In place of calculations or measurements, all entries below give a machine-learned model's estimate of what the named method would yield. Some random noise has been added.

Using estimated HSE06, we find that the pair binding energy for neutral defects (positive if bound) for a defect pair of a substitutional magnesium dopant and a substitutional strontium dopant (Mg_Ge–Sr_Ge) in α-Ge is about 2.1 eV.
Density functional theory with estimated r2SCAN+rVV10 puts the relaxed separation work (lower of the values for leaving the impurity on the film or on the substrate) for Au (001) deposited over a sheet density of 6.4e14 Mn atoms per cm² on CrB-structured TaB (101) (remark: this method has passed no lab check, and failed one on pairs that react) at 3.7 J m⁻².
When Sn (100) in contact with SiC (11-20) (4H type) across an interface containing 1.9 atoms of C per square nanometre (remark: this method failed its lab check) is treated with estimated r2SCAN+rVV10, the relaxed work of separation (impurity left on the energetically preferred surface) is about 2.0 J m⁻².
Within estimated r2SCAN, the separation energy per unit area (after relaxation, impurity kept on the side that minimizes the energy) for an overlayer of Nb (110) on wurtzite-structured GaN (10-10) with 10.7 Si atoms per square nanometre at the buried interface (remark: not checked against measurements) comes to 1.95 J m⁻².
The pairing energy for neutral defects (> 0 is attractive) for the Sr–vacancy complex (Sr_Hf–V_Zr) in ordered Hf0.5Zr0.5O2 (#7, an ordered alloy), according to estimated HSE06, is 0.5 eV.
For reference, the estimated HSE06 defect binding energy (pair and separate parts all uncharged, positive means bound) for single-layer MoSe<sub>2</sub> with the Cl-on-Se substitution sitting right next to the O-on-Se substitution is about 1.0 eV.
Checked the estimated r2SCAN+rVV10 interfacial work of separation (both surfaces relaxed, impurity retained by the one that binds it more strongly) for Pb (001)/TiO2-terminated cubic perovskite-structured SrTiO<sub>3</sub> (001) with O at 1.33 monolayer coverage between film and substrate (remark: this method failed a lab check: a work of adhesion's change between two substrates) and got 0.5 J m⁻².
If you need the binding energy (positive if they attract) (between neutral defects) for a pair made of Na incorporated on the Zn sublattice and a missing Zn atom (NaZn–VZn) in cubic zinc sulphide, estimated HSE06 gives 1.2 eV.
For a single CTeV defect in diamond-cubic Ge (Fd-3m) (remark: all defects neutral), the estimated HSE06 overall binding energy is about 2.9 eV.
With exchange and correlation described by estimated HSE06, the complex binding energy for neutral pair from neutral constituents (positive = bound) for the hafnium–hafnium complex (Hf_i–Hf_i) in diamond cubic Si is 1.3 eV.
Estimated HSE06 binding energy for neutral defects (positive means attraction) for a pair made of Sb on the Ge site and Zn on the Ge site in zinc-blende Si0.5Ge0.5 (#216, atomically ordered alloy): 1.4 eV.
If estimated r2SCAN is used for the Ti<sub>0.8</sub>Si<sub>0.2</sub>O<sub>2</sub>/SiGe (100) heterointerface hosting the Ni_i defect (remark: an idealized interface; a learned potential made the glass), the resulting segregation energy (negative when the best interface site is more stable than a site inside the semiconductor) is -0.2 eV.
Based on estimated r2SCAN, the work of separation (relaxed, with the impurity staying on whichever surface gives the lower energy) for the Rh (001)/rhombohedral trifluoride-structured AlF<sub>3</sub> (10-10) interface with 1.3e15 atoms/cm² of Cl (remark: not checked against measurements) is estimated at about 0.1 J m⁻².
The estimated r2SCAN result for the best-site segregation energy (interface minus semiconductor interior) of an interstitial Li atom where Ti<sub>3</sub>Cu<sub>4</sub> (relaxed from COD 1525233) meets Si (110) (remark: an idealized interface) is about -0.7 eV.
Our estimated HSE06 estimate of the association energy (positive = bound) for neutral pair from neutral constituents for Bi on C's site next to F on C's site in C (Fd-3m) is 4.14 eV.
When an extra Co atom between lattice sites at the interface of Yb on Si (100) (remark: an idealized interface) is treated with estimated r2SCAN, the segregation energy (dopant energy at the best interface site minus that inside the semiconductor) is about -1.8 eV.
Next is Hf-terminated orthorhombic perovskite-structured SrHfO<sub>3</sub> (010) covered first with 13.5 atoms/nm² of S and then with Pt (001) (remark: this method failed a lab check: a work of adhesion's change between two substrates), where estimated r2SCAN+rVV10 puts the work of adhesion (energy per area to part the interface into relaxed surfaces, leaving the impurity where the energy is lower) at 0.74 J m⁻².
The estimated r2SCAN+rVV10 functional places the separation energy per unit area (after relaxation, impurity kept on the side that minimizes the energy) for Pt (001) on monoclinic tungsten trioxide-structured WO<sub>3</sub> (001) with H at 12.9 atoms per nm² trapped beneath the film (remark: this method failed a lab check: a work of adhesion's change between two substrates) at 0.5 J m⁻².
